Rh₃Zn₄ in Immm, No. 71
functional: ML-r²SCAN
minimum principal-axis bare plasma energy ħω_p,min: 4.48 eV

Ag₂Ir₃Sn in Cmcm, No. 63
functional: ML-r²SCAN
minimum principal-axis bare plasma energy ħω_p,min: 2.90 eV

Ca₂La₄P₃O₂ in I4/mmm, No. 139
functional: ML-r²SCAN
minimum principal-axis bare plasma energy ħω_p,min: 0.48 eV

Y₂MgIr₄Si₃ in P4̄m2, No. 115
functional: ML-r²SCAN
minimum principal-axis bare plasma energy ħω_p,min: 3.60 eV

ScGe₂RhAu₂ in I4̄m2, No. 119
functional: ML-r²SCAN
minimum principal-axis bare plasma energy ħω_p,min: 3.60 eV

Pt₄Ge₅ in P6₃/mmc, No. 194
functional: ML-r²SCAN
minimum principal-axis bare plasma energy ħω_p,min: 4.09 eV

Y₂PdSi₆ in Amm2, No. 38
functional: ML-r²SCAN
minimum principal-axis bare plasma energy ħω_p,min: 2.14 eV

Sc₂TiNi₃Al₃ in Amm2, No. 38
functional: ML-r²SCAN
minimum principal-axis bare plasma energy ħω_p,min: 1.92 eV

Y2CuZn10 in I4/mmm
functional: ML-r²SCAN
minimum principal-axis bare plasma energy ħω_p,min: 4.82 eV

ordered Hf₀.₂Zr₀.₈N in P6₃/mmc, No. 194
functional: ML-r²SCAN+rVV10
minimum principal-axis bare plasma energy ħω_p,min: 4.11 eV

La₄Ti₃Al₂Zn₅ in R3̄, No. 148
functional: ML-r²SCAN
minimum principal-axis bare plasma energy ħω_p,min: 1.51 eV

NbMnFe2C in P4/mmm
functional: ML-r²SCAN
minimum principal-axis bare plasma energy ħω_p,min: 2.66 eV

Ti₂NbZnN in P4/mmm, No. 123
functional: ML-r²SCAN
minimum principal-axis bare plasma energy ħω_p,min: 1.90 eV

LaRhMg₂ in Cmcm, No. 63
functional: ML-r²SCAN
minimum principal-axis bare plasma energy ħω_p,min: 2.63 eV

Zr₃Ti₁₅Mn₂Co₃Rh₁₃ in P3̄m1, No. 164
functional: ML-r²SCAN
minimum principal-axis bare plasma energy ħω_p,min: 2.20 eV

Hf₂Ti₂InCuSn₂ in Cmmm, No. 65
functional: ML-r²SCAN
minimum principal-axis bare plasma energy ħω_p,min: 2.39 eV